These calculated values have been blurred a little, so none is exact

Compound & Case & Method & Remark & Transition level above valence band (+5/+3) [eV] \\
\hline
ferroelectric orthorhombic hafnia & C–Y defect pair (CO–YHf) & approximate HSE & the host may rearrange around C_O–Y_Hf(+5); C_O–Y_Hf(+5) may not be converged; the host may rearrange around C_O–Y_Hf(+3) & 2.47 \\